Values estimated by a neural network for materials that may not exist

Formula & Space group & Case & Functional & Result \\
\hline
Sb2Te3 monolayer/Pd (111) & - & - & ML-r2SCAN+rVV10 & work per unit area to rigidly separate the interface 1.89 J m-2 \\
triclinic B4 O11 Sc2 Sr2 & P-1 & Sc vacancy hopping, ion charge: 3, path: the easiest & ML-HSE06 on a learned potential's paths & diffusion energy barrier 2.02 eV \\